Approximate values from a learned model.

[ML-r2SCAN+rVV10 with HSE06 band edges] Fe(110) on BeAl2O4(100) (olivine structure): φ_Bn = 4.70 eV
[ML-r2SCAN+rVV10 with HSE06 band edges] Ir(001) on LaPO4(001) (monazite structure): φ_Bn = 3.94 eV
[ML-r2SCAN+rVV10 with HSE06 band edges] NiAl(110) on top of LiNbO3(11−20) (lithium niobate type): φ_Bn = 0.75 eV
[ML-r2SCAN+rVV10 with HSE06 band edges] Al(001) on top of Li2CO3(001) (zabuyelite type): φ_Bn = 3.29 eV
[ML-r2SCAN+rVV10 with HSE06 band edges] Ir(111) on top of Ca-terminated CaSnO3(010) (orthorhombic perovskite type): φ_Bn = 1.00 eV
[ML-r2SCAN+rVV10 with HSE06 band edges] W(110) on C(001) (diamond structure): φ_Bn = 4.23 eV
[ML-r2SCAN+rVV10 with HSE06 band edges] Au(001) on top of BeO(11−20) (wurtzite type): φ_Bn = 5.59 eV
[ML-r2SCAN+rVV10 with HSE06 band edges] Ag(111) on top of CaTiO3(100) (orthorhombic perovskite type): φ_Bn = 0.29 eV
[ML-r2SCAN+rVV10 with HSE06 band edges] Rh(111) on top of Ga2O3(0001) (corundum structure): φ_Bn = 2.14 eV
[ML-r2SCAN+rVV10 with HSE06 band edges] Ag(001) on Sc2O3(110) (bixbyite structure): φ_Bn = 2.45 eV
[ML-r2SCAN+rVV10 with HSE06 band edges] Zr(0001) on top of TiO2(110) (rutile structure): φ_Bn = 0.30 eV
[ML-r2SCAN+rVV10 with HSE06 band edges] Zn(0001) on top of CaF2(111) (fluorite type): φ_Bn = 3.68 eV